# Surrogate-model predictions for real and hypothetical materials (not first-principles results)

1. N$_2$NiW (101) (space group #63): ML-r²SCAN specific surface energy 2.0 J/m²
2. GdInPt$_2$ (10$\bar{1}$0) (space group #194): ML-r²SCAN specific surface energy 1.3 J/m²
3. Ag$_7$NiSi$_4$ (001) (space group #2): ML-r²SCAN+rVV10 specific surface energy 1.0 J/m²
4. Al$_5$Y$_4$Zr (310) (space group #123): ML-r²SCAN specific surface energy 1.4 J/m²
5. Hf6MgMn2In3 (space group P4/nmm), (102) surface: ML-r²SCAN specific surface energy 1.6 J/m²
6. V2Fe3Si (space group P63/mmc), (11-21) surface: ML-r²SCAN specific surface energy 2.6 J/m²
7. CsAlSe2 (space group C2/c), (110) surface: ML-r²SCAN+rVV10 specific surface energy 0.2 J/m²
8. Lu$_2$O$_5$Si (100) (space group #15): ML-r²SCAN+rVV10 specific surface energy 1.3 J/m²